Estimates for ideal, clean interfaces

According to ML-estimated r²SCAN+rVV10, tugarinovite-structured WO<sub>2</sub>(111) with a Fe(110) overlayer (remark: this method has passed no lab check, and failed one on pairs that react) has a work of separation of 2.58 J/m².

According to ML-estimated r²SCAN+rVV10, a ThN(100)/orthorhombic SrZrO<sub>3</sub>(010) stack (remark: this method failed a lab check: work of separation) has a work of separation of 1.55 J/m².

At the ML-estimated r²SCAN+rVV10 level, an YMg(111)/SrMg<sub>2</sub>Sb<sub>2</sub>(0001) stack (remark: this method failed a lab check: work of separation) shows a work of separation of 1.61 J/m².

At the ML-estimated r²SCAN+rVV10 level, the Cu2ZnGeS4(110)/ferroelectric orthorhombic HfO2(210) interface shows a work of separation of 0.78 J/m².